Surrogate-model predictions

Within ML-HSE06, As substituting for N and the N monovacancy side by side in 2H-AlN (remark: shallow levels aren't counted) is found to have a transition level above valence band (-1/-2) of 5.37 eV.
Within surrogate HSE06, gallium substituting for boron paired with a lutetium atom occupying a boron site in bulk hexagonal BN (remark: shallow levels aren't counted) is found to have a ε(+1/0) above the valence band maximum of 1.23 eV.
The Fe_i defect adjacent to P substituting for Al in theta-Al2O3 was studied in ML-estimated HSE06 (remark: shallow levels aren't counted), where its +5/+4 ionization level above the VBM equals 0 eV.
Within estimated HSE06, interstitial Be in the first coordination shell of the Be_In substitutional defect in bixbyite In2O3 (space group Ia-3) (remark: shallow levels aren't counted) is found to have a ε(+2/+1) above the valence band maximum of 0.27 eV.